ML-DFT-r2SCAN gives Mg2Rh2Ga3Ge [Cm, No. 8] a longitudinal wave velocity of 4.82 km s⁻¹.

ML-r2SCAN+rVV10 predicts that Rb2CuCl3 [Pnma] has a longitudinal wave velocity of 3.39 km s⁻¹.

ML-DFT-r2SCAN gives YGaSeO6 [P-31c] a longitudinal wave velocity of 7.24 km s⁻¹.

ML-DFT-r2SCAN predicts that Sc18Cu3As2Ru15Pt2 [P1] has a longitudinal wave velocity of 5.47 km s⁻¹.

ML-DFT-r2SCAN predicts that MnCo2P3Rh3 [Pm, No. 6] has a longitudinal wave velocity of 6.03 km s⁻¹.

ML-r2SCAN+rVV10 gives SrB2O4 (strontium metaborate) [C2/m, No. 12] a longitudinal wave velocity of 5.78 km s⁻¹.

ML-DFT-r2SCAN predicts that Mn8Cr3SiC [C2/m] has a longitudinal wave velocity of 5.55 km s⁻¹.

ML-DFT-r2SCAN predicts that Y2Pt9B6 [P6/mmm] has a longitudinal wave velocity of 4.55 km s⁻¹.

ML-DFT-r2SCAN predicts that Sc8Al2InPdAu4 [P-3m1, No. 164] has a longitudinal wave velocity of 4.38 km s⁻¹.

ML-DFT-r2SCAN predicts that TaBi4 [I4/mmm] has a longitudinal wave velocity of 2.38 km s⁻¹.

ML-DFT-r2SCAN predicts that Zn4Co7Ni10IrPb2 [C222, No. 21] has a longitudinal wave velocity of 4.80 km s⁻¹.

ML-DFT-r2SCAN gives Y2Pd4GeSi3 [P-4m2, No. 115] a longitudinal wave velocity of 5.17 km s⁻¹.

ML-DFT-r2SCAN gives TiAgAuZn [F-43m, No. 216] a longitudinal wave velocity of 4.00 km s⁻¹.

ML-r2SCAN+U predicts that Ca3Cr2ZrO9 [C2, No. 5] has a longitudinal wave velocity of 8.36 km s⁻¹.

ML-r2SCAN+rVV10 gives SeS2 (selenium disulfide) [P1, No. 1] a longitudinal wave velocity of 2.60 km s⁻¹.

ML-DFT-r2SCAN predicts that La3SnS2 [Fddd] has a longitudinal wave velocity of 4.51 km s⁻¹.

ML-DFT-r2SCAN gives BaV2Mg2O7F2 [P-1, No. 2] a longitudinal wave velocity of 5.64 km s⁻¹.

ML-DFT-r2SCAN predicts that La3MnGaS7 [P63, No. 173] has a longitudinal wave velocity of 4.60 km s⁻¹.

ML-DFT-r2SCAN predicts that V9Zn2Mo4Os3 [P63mc] has a longitudinal wave velocity of 6.04 km s⁻¹.

ML-r2SCAN+rVV10 predicts that Y10Ag5Pd2Pt3 [P4/mmm, No. 123] has a longitudinal wave velocity of 3.99 km s⁻¹.

ML-DFT-r2SCAN gives MgAl2Zn12Ru15 [P4/mmm, No. 123] a longitudinal wave velocity of 5.62 km s⁻¹.

ML-DFT-r2SCAN predicts that Ti2W6C [Fm-3m, No. 225] has a longitudinal wave velocity of 5.39 km s⁻¹.

ML-DFT-r2SCAN predicts that Y4Pt3Sc [Pmm2] has a longitudinal wave velocity of 3.76 km s⁻¹.

ML-DFT-r2SCAN gives La3CuAl5 [P-62m, No. 189] a longitudinal wave velocity of 4.76 km s⁻¹.

ML-r2SCAN+rVV10 predicts that C12H16F6P2O4V2 [P-1] has a longitudinal wave velocity of 3.59 km s⁻¹.

ML-r2SCAN+rVV10 gives IrInSe2 [P-4m2] a longitudinal wave velocity of 3.59 km s⁻¹.

ML-DFT-r2SCAN predicts that CeMgCu2 [P63/mmc, No. 194] has a longitudinal wave velocity of 4.01 km s⁻¹.

ML-DFT-r2SCAN gives Ac3SiNi4Ge2Rh2 [R-3m, No. 166] a longitudinal wave velocity of 4.12 km s⁻¹.

ML-DFT-r2SCAN gives Hf2CN [P4/mmm, No. 123] a longitudinal wave velocity of 6.41 km s⁻¹.

ML-DFT-r2SCAN predicts that Ca3Pd2Cu2 [C2/m] has a longitudinal wave velocity of 4.12 km s⁻¹.

ML-DFT-r2SCAN gives SrRh(InO3)2 [P1, No. 1] a longitudinal wave velocity of 5.67 km s⁻¹.

ML-DFT-r2SCAN gives Ti6AlSn [P4/mmm] a longitudinal wave velocity of 6.00 km s⁻¹.